Estimated by a model fitted to DFT

Hf0.5Zr0.5O2 in hafnia's polar orthorhombic form, with Hf and Zr in alternate (001) planes, Li replacing a Hf atom paired with Mg on the Hf site | surrogate HSE06 | pair binding energy for a Fermi level at the conduction band's bottom: -0.75 eV
zinc-blende ZnS (F-43m), N at an interstitial site in the first coordination shell of the Zn monovacancy | ML-HSE06 | stabilization energy of the pair in v_Zn(-2) + N_i(0) → v_Zn–N_i(-2): 0.77 eV
θ-Al2O3 (C2/m), chlorine in place of one oxygen atom next to scandium on the aluminum site | surrogate HSE06 | binding energy with pair and constituents neutral: 0.43 eV
monoclinic HfO2 (P21/c), Li atom occupying a Hf site paired with an extra, interstitial N atom | ML-predicted HSE06 | Fermi-level-dependent binding energy at mid-gap: 1.7 eV
β-Ga2O3 (C2/m), complex of Ag at a site normally held by Ga and a single Mo atom replacing Ga at nearest-neighbour separation | ML-HSE06 | binding energy of the complex formed via Ag_Ga(-2) + Mo_Ga(+1) → Ag_Ga–Mo_Ga(-1): 0.97 eV
orthorhombic Si2N2O, C_O-Nb_Si pair | ML-HSE06 | fixed-charge binding energy (q = -1): 1.85 eV
zinc-blende GaAs, Cl on As's site next to Y on Ga's site | estimated HSE06 | binding energy for all-neutral constituents: 0.62 eV
wurtzite GaN (P63mc), Lu on Ga's site next to a vacancy of N | surrogate HSE06 | binding energy (positive if they attract) (Fermi level at the conduction band's bottom): 0.88 eV
α-quartz SiO2, Li on Si's site next to a vacancy of O | surrogate HSE06 | reaction energy gain for Li_Si(-2) + v_O(0) → Li_Si–v_O(-2): 2.78 eV
cubic In2O3, Na-on-In substitution and the Cr_i defect on neighbouring sites | ML-predicted HSE06 | fixed-charge binding energy (q = +2): 2.9 eV
beta-Si3N4 (P63/m), Se_N substitution paired with a missing silicon atom | ML-predicted HSE06 | reaction energy gain for Se_N(+1) + v_Si(-3) → Se_N–v_Si(-2): 4.32 eV
4H-SiC, Cl in place of one Si atom paired with Mg on the Si site | estimated HSE06 | pair binding energy for a Fermi level at the conduction band's bottom: 0.18 eV
BN (F-43m), one Ag atom in place of a host B atom adjacent to Hf substituting for B | estimated HSE06 | pair binding energy (Ag_B(-1) + Hf_B(+1) → Ag_B–Hf_B(0)): 1.3 eV
wurtzite AlN, arsenic replacing a nitrogen atom next to carbon substituting for aluminum | ML-HSE06 | binding energy (positive if they attract) (As_N(0) + C_Al(-2) → As_N–C_Al(-2)): 2.49 eV
ceria (CeO2) (Fm-3m), As on Ce's site next to In on Ce's site | ML-predicted HSE06 | pair binding energy for a Fermi level at mid-gap: 0.51 eV
monoclinic ZrO2, complex of P at a site normally held by Zr and a single Nb atom replacing Zr at nearest-neighbour separation | surrogate HSE06 | binding energy of the +3 complex: 0.03 eV